Estimates, from a fitted model

Columns: ML-estimated elastic constant C11 [GPa]; ML-estimated hardness [GPa]; ML-estimated ΔH_f [eV/atom]; ML-estimated linear thermal expansion coefficient [10⁻⁶/K]; ML-estimated thermal conductivity k [W/(m K)]
Al12 Ir1 | 163, 4.0, -0.23, 16.0, 40.4
Al1 C1 O3 | 343, 8, -2.39, 10.5, 9.5
phosphorus monoxide (P2_13, #198) | 24.7, 3.7, -1.59, 29.1, 6.1
Cu2.9492Al0.727Sn0.1818Be0.142 | 176, 6.9, -0.15, 16.0, 48.8
GdMn10Ta2 | 207, 8, -0.13, 12.9, 5.6
SrZrF6 | 96, 2.6, -4.09, 7.5, 2.17
Sr0.96Ba0.04N2O6 | 41.7, 1.0, -1.14, 25.2, 2.01
Cl21 Ho1 Rb6 Sn3 | 19.5, 0.75, -1.86, 35.5, 0.73